Surrogate-model predictions

Within ML-estimated r2SCAN+rVV10, strontium(10-11) [P63/mmc]/Cr3C(001) [Pnma] is found to have a work of separation of 2.4 J/m².
V3Ge(110) [Pm-3n]/HoRh(110) [Pm-3m] was studied in ML-estimated r2SCAN+rVV10, where its work of separation equals 3.9 J/m².
Within ML-estimated r2SCAN+rVV10, tantalum nitride (10-10) [P-62m]/palladium monogermanide (101) [Pnma] is found to have a work of separation of 2.9 J/m².
Within ML-estimated r2SCAN+rVV10, TaNi3(010) [Pmmn]/cobalt monosilicide (100) [P213] is found to have a work of separation of 4.9 J/m².
gallium(III) selenide (010) [Cc]/Cu2SiSe3(010) [Cc] was studied in ML-estimated r2SCAN+rVV10, where its work of separation equals 1.1 J/m².
TbHg(110) [Pm-3m]/germanium selenide (001) [Pnma] was studied in ML-estimated r2SCAN+rVV10 (remark: this method failed a lab check: work of separation), where its work of separation equals 1.8 J/m².
ytterbium disilicide (11-20) [P6/mmm]/zirconium carbide (100) [Fm-3m] was studied in ML-estimated r2SCAN+rVV10, where its work of separation equals 1.7 J/m².
Within ML-estimated r2SCAN+rVV10, copper monotelluride (001) [Pmmn]/ruthenium dioxide (110) [P42/mnm] is found to have a work of separation of 0.5 J/m².
Within ML-estimated r2SCAN+rVV10, AlInN2(110) [Pmc21] [wurtzite (10-10)]/tin diselenide (0001) [P-3m1] is found to have a work of separation of 0.5 J/m².
titanium diselenide (0001) [P-3m1]/strontium nitride bromide (0001) [R-3m] was studied in ML-estimated r2SCAN+rVV10 (remark: this method failed a lab check: work of separation), where its work of separation equals 0.1 J/m².
Within ML-estimated r2SCAN+rVV10, molybdenum(110) [Im-3m]/lithium oxide (111) [Fm-3m] (remark: this method failed a lab check: work of separation) is found to have a work of separation of 0.7 J/m².
terbium vanadate (100) [I41/amd]/CaO2H2(0001) [P-3m1] was studied in ML-estimated r2SCAN+rVV10, where its work of separation equals 0.6 J/m².
lanthanum monoselenide (100) [Fm-3m]/CaAgAs(10-10) [P-62m] was studied in ML-estimated r2SCAN+rVV10 (remark: this method failed a lab check: work of separation), where its work of separation equals 1.2 J/m².
TiAl(101) on C(111) (diamond structure) was studied in ML-estimated r2SCAN+rVV10 (remark: this method failed its lab check), where its work of separation equals 2.2 J/m².
yttrium sesquicarbide (100) [I-43d]/scandium monosulfide (100) [Fm-3m] was studied in ML-estimated r2SCAN+rVV10, where its work of separation equals 1.2 J/m².
aluminum(111) [Fm-3m]/calcium metaborate (001) [Pbcn] was studied in ML-estimated r2SCAN+rVV10 (remark: this method failed a lab check: work of separation), where its work of separation equals 0.6 J/m².